To the reader: each result here is what a machine-learned model estimates the named functional would give, not a calculation or measurement. Some random noise has been added.

For a system consisting of a single W adatom and an empty Se lattice site side by side in monolayer MoSe2, the surrogate HSE06 binding energy (drop in energy from two distant neutral defects to one neutral pair) is 1.70 eV.
For the nearest-neighbour pair of the Ru-on-Hf substitution and a single Ag atom replacing Hf in HfO2 (P21/c) (remark: all defects neutral), the defect-defect binding energy expected from surrogate HSE06 is 1.29 eV.
Estimated relaxed work of separation for Cu(111) in contact with shcherbinaite-type V2O5(001) across an interface containing 11.0 atoms/nm² of H (remark: not checked against measurements) (surrogate r2SCAN): 0.23 J/m2.
Result for the Mn interstitial and one P atom in place of a host O atom on neighbouring sites in GeO2 (P3121), surrogate HSE06 level, association energy (energy released on pairing, with all species neutral): about 3.49 eV.
Entry for the Pt interstitial at the RhGa/Si(001) interface (remark: an idealized interface): surrogate r2SCAN segregation energy (energy change on moving the dopant from inside the semiconductor to its most stable interface site) = -2.6 eV.
For the La_Ga substitutional defect and Zn at an interstitial site in adjacent positions in the GaN lattice (remark: all defects neutral), the pair binding energy at the surrogate HSE06 level of theory is 0.9 eV.
